Properties predicted by machine learning (not calculations)

| Formula | Space group | Functional | Volume [Å³/atom] |
|---|---|---|---|
| CuHPO<sub>3</sub>·2H<sub>2</sub>O | P2<sub>1</sub>2<sub>1</sub>2<sub>1</sub>, no. 19 | ML-B3LYP | 9.05 |
| Sc<sub>16</sub>PoO<sub>8</sub>S<sub>15</sub> | Cmm2, no. 35 | ML-HSE06 hybrid DFT | 18.1 |
| Na2Ti2TaN5 | P-1 | ML-r2SCAN meta-GGA | 11.6 |
| Al<sub>2</sub>CuLiS<sub>4</sub> | R-3, no. 148 | ML-r2SCANh | 18.9 |
| LiP6N2H4SCl | Ima2 | ML-r2SCAN+rVV10 | 16.3 |
| LuPSe<sub>5</sub>O<sub>2</sub> | P1, no. 1 | ML-r2SCAN+rVV10 | 24.4 |
| CaH<sub>2</sub> | Pnma, no. 62 | ML-r2SCAN+rVV10 | 11.6 |
| ScF<sub>3</sub> | P4/nmm, no. 129 | ML-r2SCAN meta-GGA | 14.6 |